We study VNaSe2F2, whose ML-estimated volume per atom is 19.23 Å³.

The ML-estimated index n characteristic of Mg(NH3)2Cl2 is 1.50.

At ambient conditions the ML-estimated electrical resistivity of Rh4Yb5 (Pnma) is 24.3 μΩ cm.

At room temperature the ML-estimated volume per atom of Ti5Mg2Ce2 is approximately 22.0 Å³/atom.

The tabulated ML-estimated fundamental band gap of Cd3Dy2Si3As8 is 1.40 eV.

The tabulated ML-estimated bulk modulus of MgC2N2 is 21.5 gigapascals.

Example 2.3. InScS3 has an ML-estimated smallest direct gap of 2.67 electron volts.

The ML-estimated band gap E_g of Nd2Hf1.92As0.08O7 is 4.94 electron-volts.

Just to confirm, the room-temperature ML-estimated electronic permittivity of Y0.41Zr0.59O1.926 is 3.82.

FeSrSiS4Cl (space group C2/c) | ML-estimated formation energy | -1.4 eV/at.

The ML-estimated energy gap of Sn0.94Si0.06Se is 1.10 eV.

The room-temperature ML-estimated static relative permittivity for InGdCaO4 is approximately 16.2.

Take the ML-estimated band gap of Ga1.2Cu1.5Sb1.5 to be 0.52 eV.

Meanwhile, the ML-estimated ΔH_f of AlLi3 is -0.16 eV/atom.

-- ML-estimated volume per atom of W2RbNdO8 is 14.72 Å³ per atom

ML-estimated enthalpy of formation from the elements [Pt2Cr] = -0.22 eV/atom